ML-r2SCAN+rVV10 predicts that the (211) surface plane of (BF₃)(PF₃) (space group #19) has a surface energy γ of 0.08 J/m2.